Formula	Method	Φ$_{Bn}$ [eV]
YVO$_4$(110) covered by Ru(0001)	ML-r²SCAN+rVV10 with HSE06 band edges	0.52
CaF$_2$(110) covered by CoAl(110)	ML-r²SCAN+rVV10 with HSE06 band edges	3.82
Sr-ended SrSnO$_3$(010) covered by Mo(110)	ML-r²SCAN+rVV10 with HSE06 band edges	-0.13
β-gallia-structured Ga$_2$O$_3$(010) covered by Ru(0001)	ML-r²SCAN+rVV10 with HSE06 band edges	1.14